formula  symmetry  case  method  result
LiBaScSe3  Cmcm  (130) surface  ML-DFT-r2SCAN  IP 4.68 eV
ScPt₂Sn  #194  -  ML-DFT-r2SCAN  Drude plasma energy ħΩ_p 4.64 eV